## RbSeCl6 in C2/c, monoclinic
ML-r2SCAN+U+rVV10 results
mean electron effective mass: 5.7 electron masses

## yttrium gold boride YAuB2 in P21/m, monoclinic
ML-r2SCAN+U results
estimated band gap: 0.00 eV

## CaZnGeO4 in Pnma
ML-r2SCAN+U results
shear modulus: 45.4 GPa

## Pd2Sn4NiCe2O12 in P-1, triclinic, migration of the Ni vacancy, ion charge: 2, path: the easiest
ML-r2SCAN+U on a learned potential's paths results
migration barrier: 2.44 eV

## Zr3Si2/Ga2AsSb(001) Schottky junction
ML-r2SCAN with HSE06 band edges results
remark: this method failed a lab check
electron barrier: 0.11 eV

## lead magnesium selenide Pb4MgSe5 in R-3m, rhombohedral
ML-r2SCAN+rVV10 results
estimated band gap: 0.65 eV

## Mg(0001)/ML HfS2 contact
ML-r2SCAN+rVV10 results
unrelaxed work of separation: 0.72 J/m²

## calcium platinum rhodium germanide Ca2Pt3RhGe4 in P-4m2, tetragonal
ML-r²SCAN results
plasma frequency: 4.37 eV

## amorphous HfSiO4 with a crystalline Ti3WC4 metal gate
ML-r²SCAN results
remark: a learned potential made the glass
unrelaxed work of separation: 0.91 J/m²

## Ge29Sb20Se21Te30 glass
ML-r2SCAN+rVV10 results
remark: a learned potential made the glass
Young's modulus: 24.9 GPa

## Fe2ZrSi in Fm-3m
ML-r²SCAN results
bulk modulus: 226 GPa

## Pt7Cu on BAs(110)
ML-r2SCAN with HSE06 band edges results
remark: this method failed a lab check
electron barrier: 1.36 eV

## hafnium scandium titanium nitride Hf2Sc10Ti3N5 in C2/m, monoclinic
ML-r²SCAN results
plasma frequency: 1.82 eV

## junction between BaTiO3 and BiAl0.25Sc0.75O3 (substrate: BaTiO3(001))
an ML model of a dielectric-dependent hybrid + spin-orbit coupling results
remark: this method failed a lab check
electron barrier from the first layer into the second: 0.91 eV

## Ti5P2Te4 (2L)
ML-r2SCAN+rVV10 results
remark: this method failed a lab check
work of separation: 0.379 J/m²

## Ba2Au3Ge5 in Ibam
ML-r²SCAN results
resistivity at 300 K: 56 μΩ cm

## rubidium sodium aluminum telluride RbNaAl2Te4 in P4/mcc, tetragonal
ML-r2SCAN+rVV10 results
shear modulus: 13.6 GPa

## Ta0.51Al0.49OxNy glass (N/(N+O) = 0.25)
ML-r²SCAN results
remark: a learned potential made the glass
static dielectric constant: 15.4

## Y-U-In compound Y9U4In3 in Pm-3m, cubic, (321) facet
ML-r²SCAN results
surface energy: 1.16 J/m²

## silicon in nickel at 500 K
ML-r²SCAN results
free energy of segregation to grain boundaries: -0.41 eV

## PbBi3Ge5O18Sb in P1, triclinic
ML-G0W0 with spin-orbit coupling results
estimated band gap: 4.66 eV

## Pd-W-Ga compound Pd4WGa in Pnma, orthorhombic, (001) facet
ML-RPBE results
adsorption energy of N by RPBE: 0.57 eV

## Al2Ag2TeS3 in C2, monoclinic, Si_Al, in the growth regime where the defect forms most readily
ML-r2SCAN with HSE06 band edges results
remark: further charges may be stable
formation energy with Fermi level in mid gap: 0.59 eV

## indium tin sulfide In2Sn2S3 in C2/c, monoclinic, (111) facet
ML-RPBE results
adsorption energy of OH by RPBE: 0.27 eV

## Be4LiSbO7 in P63mc, hexagonal
ML-r²SCAN results
electronic permittivity: 3.22

## Ni2CrMn2TiO10 in P42nm, tetragonal
ML-HSE06 results
estimated band gap: 1.79 eV

## junction between Hg0.0625Zn0.9375Se0.1875Te0.8125 and In0.375Al0.25Ga0.375Sb (substrate: InAs(001))
ML-HSE06 + spin-orbit coupling results
remark: this method failed a lab check
hole barrier from the first layer into the second: -0.79 eV

## Ge50Se36Te14 glass
ML-r2SCAN+D3 results
remark: a learned potential made the glass
estimated gap without tail states: 1.29 eV

## AcMgReO6 in P312
ML-HSE06 results
estimated band gap: 3.23 eV

## Nb-Au compound NbAu5 in Cmmm, orthorhombic, V_Au (q = 0), Au-rich growth conditions
ML-r²SCAN results
formation energy: 0.54 eV

## manganese aluminum cobalt fluoride Mn2AlCo2F19 in C2/c, monoclinic
ML-r²SCAN results
bulk modulus: 32.8 GPa

## rubidium potassium vanadium oxide Rb2K2V2O7 in C2/m, monoclinic, (40-3) facet, from the bulk band edges
ML-HSE06 results
ionization potential: 6.95 eV